Calculated results with some random noise added

| formula | space group | system | theory | result |
|---|---|---|---|---|
| wurtzite BeO | P63mc | first-neighbour pair formed by the B_Be substitutional defect and an extra H atom between lattice sites | approximate HSE06 | energy gain upon B_Be(+1) + H_i(-1) → B_Be–H_i(0) 1.39 eV |
| θ-Al2O3 | - | Hf_Al substitution beside hafnium at an aluminum site | approximate HSE06 | binding energy (positive if they attract) (Hf_Al(0) + Hf_Al(+1) → Hf_Al–Hf_Al(+1)) 0.48 eV |